Wherever a method is named below, the value is a machine-learned estimate of what it would give, not a calculation or measurement. Some random noise has been added.

Method: surrogate HSE; property: binding energy E_b for neutral pair from neutral constituents (energy cost of separating the pair); structure: the complex formed by substitutional Ti and the Na interstitial in α-Ge; value: 0.79 eV.
For the dopant-decorated vacancy As2Sn2V in germanium (Ge), we find the surrogate HSE overall cluster binding energy (all species neutral, positive when more stable than the fully separated parts) to be 4.1 eV.
The incremental binding energy (separate cluster and interstitial minus the combined complex, all neutral) that surrogate HSE assigns to H at an interstitial site bound to the Sb4V cluster in α-germanium is 1.0 eV.
For interstitial Co next to interstitial O in diamond cubic Si (Fd-3m), surrogate HSE gives the pairing energy (> 0 is attractive) for neutral defects as 0.58 eV.
We report the surrogate HSE binding energy (positive = bound) for neutral defects for substitutional Sn next to substitutional Fe (SnSi–FeSi) in silicon (Si) as 0.1 eV.
The surrogate HSE value of the attachment energy (one extra neutral interstitial joining a neutral cluster, positive if bound) for the defect in diamond cubic Si (Fd-3m) made by adding the Na interstitial to a vacant site bordered by two B in substitutional positions is 3.7 eV.
The surrogate HSE value of the pair binding energy (neutral defects, isolated defects minus complex) for a complex of an interstitial silver atom and an interstitial lithium atom in zinc-blende Si₀.₅Ge₀.₅ (ordered alloy) is about 0.3 eV.
